Estimates for ideal, clean interfaces

Task: estimate the surrogate r2SCAN+rVV10 result for P63/mmc Hf(0001) on Cmc21 Ge2ON2(110) (remark: this method failed a lab check: work of separation).
Answer: interfacial work of separation 3.45 J/m2

Q: What does surrogate r2SCAN+rVV10 give for P63/mmc Nb2GaC(0001) on F-43m BP(111)A (remark: this method failed a lab check: work of separation)?
A: The interfacial work of separation is 4.5 J/m2.

Q: What does surrogate r2SCAN+rVV10 give for the C40 NbGe2 (10-10)/NiAs-type RhTe (10-10) interface?
A: The interfacial work of separation is 2 J/m2.

Q: What does surrogate r2SCAN+rVV10 give for the tetragonal Fe2B (101)/M'-GdTaO4 (010) interface (remark: this method failed a lab check: work of separation)?
A: The interfacial work of separation is 1.18 J/m2.

Task: estimate the surrogate r2SCAN+rVV10 result for P63/mmc Ti2GaC(0001) on R-3m Bi2GeTe4(0001) (remark: this method failed a lab check: work of separation).
Answer: interfacial work of separation 2.28 J/m2

Q: What does surrogate r2SCAN+rVV10 give for the cubic TmMg (100)/TaN (10-11) (P-6m2) interface?
A: The interfacial work of separation is 3.51 J/m2.

Q: What does surrogate r2SCAN+rVV10 give for Im-3m Ta(110) on Cc Cu2SnS3(010) (remark: this method failed a lab check: work of separation)?
A: The interfacial work of separation is 3.44 J/m2.

Q: What does surrogate r2SCAN+rVV10 give for the fcc Pt (111)/α-Mg3Sb2 (0001) interface (remark: this method failed a lab check: work of separation)?
A: The interfacial work of separation is 2.46 J/m2.

Task: estimate the surrogate r2SCAN+rVV10 result for the tetragonal CuAu (110)/orthorhombic PtSi (011) interface.
Answer: interfacial work of separation 2.52 J/m2

Task: estimate the surrogate r2SCAN+rVV10 result for the orthorhombic SiSe2 (100)/orthorhombic MgTi2O5 (001) interface.
Answer: interfacial work of separation 0.23 J/m2

Task: estimate the surrogate r2SCAN+rVV10 result for the ilmenite-structured MgTiO3 (0001)–Zr (0001) interface (remark: this method failed a lab check: a work of adhesion's change between two substrates).
Answer: interfacial work of separation 1.87 J/m2

Q: What does surrogate r2SCAN+rVV10 give for the orthorhombic LaRh (010)/fcc Al (111) interface?
A: The interfacial work of separation is 2.08 J/m2.

Q: What does surrogate r2SCAN+rVV10 give for P-62m Pd2Si(0001) on Pbcn AlTaO4(001) (remark: this method failed a lab check: work of separation)?
A: The interfacial work of separation is 0.98 J/m2.

Task: estimate the surrogate r2SCAN+rVV10 result for the tetragonal K2PdCl4 (111)/tetragonal CaHI (001) interface.
Answer: interfacial work of separation 0.16 J/m2

Q: What does surrogate r2SCAN+rVV10 give for the marcasite-type CuSe2 (101)/tetragonal V8N (100) interface?
A: The interfacial work of separation is 4.67 J/m2.

Task: estimate the surrogate r2SCAN+rVV10 result for the cubic YZn (100)/orthorhombic PdGe (101) interface.
Answer: interfacial work of separation 3.13 J/m2